Q: What does an ML model of a dielectric-dependent hybrid+SOC give for the junction between Sr₀.₅Pb₀.₅Hf₀.₂₅Ti₀.₇₅O₃ and LaGa₀.₅Sc₀.₅O₃, coherently strained to (001)-oriented KTaO₃ (remark: this method failed a lab check)?
A: The electron barrier from the first layer into the second is 2.9 eV.

Q: What does ML-r2SCAN meta-GGA give for a (213̄1) slab of CaRu₃Ga₂ intermetallic in P6/mmm, #191?
A: The surface energy is 1.6 J/m².

Task: estimate the ML-r²SCAN+rVV10 result for LiInBr₄ (lithium indium bromide) in Pnna, #52.
Answer: hole mass 4 m_e

Q: What does ML-r²SCAN+rVV10 with HSE06 band edges give for the CsAuCl₃ (001)/Rb₂PtS₂ (001) heterointerface?
A: The valence offset (film less substrate) is -0.4 eV.